Surrogate-model predictions

Formula  Method  Remark  Work of separation [J/m²]
cubic AlP(111)A on top of cubic Na₂S(111)  ML-r²SCAN+rVV10  -  0.69
cubic LaPb₃(110) on top of orthorhombic BaB₂Se₆(001)  ML-r²SCAN+rVV10  this method failed a lab check: work of separation  0.8
tetragonal WB(001) on top of cubic Cu₃NbSe₄(110)  ML-r²SCAN+rVV10  this method failed a lab check: work of separation  1.11
hexagonal Co(101̄0) on top of bcc W(111)  ML-r²SCAN+rVV10  -  5.94
P63/mmc Re(0001) on R-3m CuCrO2(1-102)  ML-r²SCAN+rVV10  this method failed a lab check: work of separation  1.79
Pm-3m NiAl(110) on P63/mmc Er(10-11)  ML-r²SCAN+rVV10  -  2.95
cubic LuPd(100) on top of α-GaGeTe(0001)  ML-r²SCAN+rVV10  this method failed a lab check: work of separation  1.56
fcc Au(110) on top of β-ZrMo₂O₈(001)  ML-r²SCAN+rVV10  this method failed a lab check: work of separation  0.56
orthorhombic BaAg₂(112) on top of rhombohedral Y₂C(0001)  ML-r²SCAN+rVV10  -  1.58
Pm-3m PrMg(111) on P-6m2 WN(10-10)  ML-r²SCAN+rVV10  -  2.65
orthorhombic CrB(021) on top of hexagonal YCu₅(0001)  ML-r²SCAN+rVV10  -  5.05
cubic HfN(100) on top of cubic MgTe₂(100)  ML-r²SCAN+rVV10  this method failed a lab check: work of separation  1.26
Sc(0001)/NaCl(001) interface  ML-r²SCAN+rVV10  this method failed a lab check: a work of adhesion's change between two substrates  0.52
Fm-3m Pd(100) on P6/mmm NdGa2(10-12)  ML-r²SCAN+rVV10  -  3.84
P-4m2 InGaAs2(112) [zincblende (110)] on Fm-3m SrF2(110)  ML-r²SCAN+rVV10  -  0.67
I4/mmm TaNi2(110) on F-43m AlP(110)  ML-r²SCAN+rVV10  this method failed a lab check: work of separation  2.57
cubic SrHg(111) on top of hexagonal SrPd₅(0001)  ML-r²SCAN+rVV10  -  3.49
orthorhombic Na₂PtO₂(010) on top of tetragonal MgH₂(110)  ML-r²SCAN+rVV10  -  0.84
cubic HfRu(100) on top of hexagonal YCu₅(0001)  ML-r²SCAN+rVV10  -  3.91
A15 Cr₃Si(100) on top of MoSi2-type TaNi₂(001)  ML-r²SCAN+rVV10  -  5.14
orthorhombic Y₄C₅(110) on top of cubic Si(111)  ML-r²SCAN+rVV10  this method failed a lab check: work of separation  2.62
cubic ThN(100) on top of cubic ZrC(100)  ML-r²SCAN+rVV10  -  1.87
cubic K₂O(111) on top of cubic NaF(100)  ML-r²SCAN+rVV10  -  0.24
trigonal NiTe₂(0001) on top of orthorhombic SrSn(010)  ML-r²SCAN+rVV10  -  1.03
trigonal La₂O₂Se(011̄1) on top of orthorhombic KO(110)  ML-r²SCAN+rVV10  -  0.67
B20 PdGa(110) on top of cuprite Cu₂O(110)  ML-r²SCAN+rVV10  this method failed a lab check: work of separation  1.94
rutile IrO₂(101) on top of hexagonal PtSb(101̄0)  ML-r²SCAN+rVV10  -  1.21
tetragonal ZrAl₃(101) on top of cubic NiAl(110)  ML-r²SCAN+rVV10  -  2.8
trigonal Ti₆O(0001) on top of zinc-blende ZnTe(100)  ML-r²SCAN+rVV10  this method failed a lab check: work of separation  2.12
anti-ThCr2Si2-type Gd₂BiO₂(001) on top of trigonal AgScSe₂(0001)  ML-r²SCAN+rVV10  this method failed a lab check: work of separation  1.87
orthorhombic PtSi(100) on top of cubic LaMg₂(100)  ML-r²SCAN+rVV10  -  3.05
cubic YMg(100) on top of cubic Laves phase PrPt₂(110)  ML-r²SCAN+rVV10  -  3.49